ML estimates for known or invented materials (not calculations):

ML-r²SCAN gives Mg3Sc15Al8Ir23 (Pc) an estimated energy band gap of 0.0 eV.
ML-r²SCAN gives Al4O11Si3Sr3 (R-3) an estimated energy band gap of 1.7 eV.
ML-r²SCAN gives MgPt3Rh8 (R3m) an estimated energy band gap of 0.0 eV.
ML-r²SCAN predicts that Ba4O (Pmma) has an estimated energy band gap of 0.0 eV.
ML-r²SCAN predicts that HfO24Sn8Ti3 (Cmmm) has an estimated energy band gap of 2.5 eV.
ML-GGA-PBEsol predicts that YTaPt6 (Fm-3m) has an estimated energy band gap of 0.0 eV.
ML-r2SCAN+rVV10 gives Ca4N2HI (I-4m2) an estimated energy band gap of 2.6 eV.
ML-r²SCAN gives Cu7Ge2 (P21/m) an estimated energy band gap of 0.0 eV.
ML-r²SCAN predicts that BaO5Zn7 (P21) has an estimated energy band gap of 0.0 eV.
ML-r²SCAN gives Ba2O2Se2Sn3 (I4/mmm) an estimated energy band gap of 0.0 eV.
ML-r²SCAN predicts that In2LaO6Sc (R3) has an estimated energy band gap of 3.2 eV.
ML-r²SCAN gives BaIn8Mg4 (I4/mmm) an estimated energy band gap of 0.0 eV.
ML-r²SCAN predicts that Ni2Pt2SnSi (P4mm) has an estimated energy band gap of 0.0 eV.
ML-r²SCAN predicts that CsNbB2O6 (Pmn21) has an estimated energy band gap of 3.8 eV.
ML-r²SCAN predicts that Al9CaZn2 (P6/mmm) has an estimated energy band gap of 0.0 eV.
ML-r²SCAN gives P2SiZn (P-4m2) an estimated energy band gap of 0.8 eV.
ML-GGA-PBEsol predicts that Ba3Rb2S4 (Fmmm) has an estimated energy band gap of 2.1 eV.
ML-r²SCAN gives HgGaSi5As3 (P1) an estimated energy band gap of 0.9 eV.
ML-r²SCAN predicts that AgO15RbSb4Th2 (C2/c) has an estimated energy band gap of 1.8 eV.
ML-r2SCAN+rVV10 predicts that O5RuS3TaV3 (Cmmm) has an estimated energy band gap of 0.0 eV.
ML-r2SCANh gives C15GeSi16 (Cm) an estimated energy band gap of 2.2 eV.
ML-r²SCAN predicts that GeTaW (Ibam) has an estimated energy band gap of 0.0 eV.
ML-rev-vdW-DF2 predicts that Ag2InAlSeS3 (C2/m) has an estimated energy band gap of 0.7 eV.
ML-r2SCAN+U predicts that RbCuTaO2 (R3m) has an estimated energy band gap of 0.0 eV.